Surrogate-model predictions

| formula | symmetry | case | theory | remark | -1/-3 thermodynamic level (from VBM) [eV] |
|---|---|---|---|---|---|
| monoclinic HfO2 | P21/c | B occupying one Hf site as a nearest neighbour of Sr substituting for Hf | estimated HSE06 | shallow levels aren't counted | 2 |